Task: estimate the ML-DFT-r2SCAN result for triclinic Cu₆TaVTe₈ (space group P1, no. 1) (at 300 K).
Answer: median heat-carrier speed 1.7 km s⁻¹

Q: What does ML-DFT-HSE06 give for hexagonal Rb₃TeS₂ (space group P-62m, no. 189)?
A: The bandgap calculated with spin–orbit coupling (SOC) is 1.3 eV.

Q: What does ML-r²SCAN+rVV10 give for tetragonal AgTlTe₂ (space group P-4m2, no. 115)?
A: The phonon contribution to the Helmholtz free energy (T = 298 K) is -82 meV per atom.

Task: estimate the ML-DFT-r2SCAN result for hexagonal Hf₂MnSi₃ (space group P6₃/mmc, no. 194).
Answer: C11 314 GPa

Q: What does ML-DFT-r2SCAN give for tetragonal Ti₂PtIn (space group P4/mmm, no. 123)?
A: The imaginary part of the dielectric constant due to interband transitions at 1 eV is 31.

Q: What does ML-DFT-r2SCAN give for tetragonal Ho₃ScGa₁₁Ag₄Pd₂ (space group I4/mmm, no. 139)?
A: The position of the lowest plasmon resonance is 14 eV.

Q: What does ML-DFT-r2SCAN give for monoclinic CsNa(NH₂)₂ (space group Pc, no. 7)?
A: The wavenumber of the most intense infrared band is 382 cm⁻¹.

Q: What does ML-DFT-r2SCAN give for Ba4Ta2TiTcO13 (space group R-3)?
A: The predicted direct gap Eg^dir is 1.3 eV.